Estimates, from a fitted model

# ML-estimated Young modulus [GPa]; ML-estimated formation enthalpy [eV/atom]
Cr2(SnO2)3 | 99 -1.8
Dy2Er2Lu2Si6O21 | 177 -3.6
La0.5Ce0.5Co4Ga | 123 -0.28
Co0.84Fe2.16Si | 252 -0.31
Y15SnGe19 | 120 -0.8
Sb11P4S22 | 32.3 -0.27
Te3S | 37.6 -0.01
TiMn4CP4 | 259 -0.62
Te2.25Bi0.75Pt2 | 74 -0.33
VMn0.04Co1.96IO7 [Pc] | 79 -1.5
Ti0.36Nb0.043Ta0.387V0.21C | 498 -0.79
MnAs2O4 | 54 -1.6
ZnGaCuSe3 | 78 -0.68
VGa0.66C0.22 | 228 -0.41
FeOs | 443 0.05
Zr0.6Nb0.4C | 457 -1.0
Ti0.71Mn2.29 | 187 -0.22
Mo4Re2O15 | 68 -1.8
Ba0.92Ni4Sb5.8Sn6.2 | 113 -0.32
Zr6AlSiC4 | 280 -1.0
Zr4GeSi3 | 230 -1.0
LaZrTaTiNbC5 | 340 -0.79
Ni2Sn2.27Zr0.73 | 153 -0.46
AuIn | 62 -0.25
Ti0.54Ta0.22Tm0.0144V0.2256C | 474 -0.8
MnNi0.31Cu1.69Sb | 93 -0.11
Rh0.0266Ti0.8585Cr0.112O0.0018 | 111 -0.04
Mn2Ge3 | 144 -0.11
BaTa2O6 | 190 -3.2
Dy0.9Sm2.1Al0.5SiS7 | 86 -1.9
Ta0.2Ti2.8AlC2 | 297 -0.8
YPd | 85 -0.9